Machine-learning estimates, not calculations

BN, I atom at an interstitial site, q = -1, hexagonal by ML-r2SCAN -> energy barrier for diffusion (excluding formation) 0.3 eV
monoclinic HfO2, N occupying one O site in the first coordination shell of a single Sc atom replacing Hf by estimated HSE06 -> binding energy at E_F = mid-gap -0.4 eV
anatase TiO2, single Co interstitial paired with substitutional Y on the Ti site at nearest-neighbour distance by estimated HSE06 -> binding energy associated with Y_Ti(-1) + Co_i(+1) → Y_Ti–Co_i(0) 0.13 eV
β-Si3N4, C on the N site paired with a C_Si substitution by estimated HSE06 (remark: shallow levels aren't counted) -> +2/+1 level, VBM-referenced 0.46 eV
zinc-blende ZnSe, nearest-neighbour pair of the Ga_Zn substitutional defect and a single Sn atom replacing Zn by estimated HSE06 -> pair binding energy at total charge +3 -0.54 eV
2H-WS2 (space group P63/mmc), substitutional Ta on the W sublattice beside a Nb_W substitution by estimated HSE06 -> energy gain upon Nb_W(-1) + Ta_W(-1) → Nb_W–Ta_W(-2) -0.67 eV
GaSb (space group F-43m), interstitial C diffusion, zinc-blende, charge +2 by ML-predicted r2SCAN -> long-range migration barrier 0.66 eV
zinc-blende CdTe, nearest-neighbour configuration of Zr at a site normally held by Cd and one Se atom in place of a host Te atom by estimated HSE06 (remark: shallow levels aren't counted) -> energy of the +2/0 transition above the valence band top 1.34 eV